Within ML-DD-RSH-CAM, a Se_Sb center in BiSbSe3 (space group Pnma) (remark: further charges may be stable) is found to have a transition level above valence band (+1/0) of 0.7 eV. Within ML-r²SCAN+rVV10, LuBiO3 (space group R3c) is found to have a bulk modulus of 76 GPa. H and N on each other's sites in wurtzite NH4F (charge: 0) was studied in ML-r2SCAN meta-GGA, where its energy to exchange two nearby atoms equals 1.5 eV. Within ML-r²SCAN+rVV10, the LaY4Sb5 (1 2 1) surface (space group Immm) is found to have a surface energy of 0.8 J/m2. Within ML-r²SCAN+rVV10, TeS2 (space group C2) (at 300 K) is found to have an isotopically pure lattice thermal conductivity of 2.2 W/(m K). MgLiP4 (space group P4_1) was studied in ML-r2SCAN meta-GGA, where its estimated band gap equals 1.8 eV. Within ML-r²SCAN+U, ScBr4 (space group P2_12_12_1) is found to have a shear modulus of 4.5 GPa. Within ML-HSE06 + spin-orbit coupling, the In0.0625Al0.9375N/In0.3125Ga0.6875N heterojunction, pseudomorphic on ZnO(0001) (remark: this method failed a lab check) is found to have an electron barrier from the first layer into the second of -1.6 eV.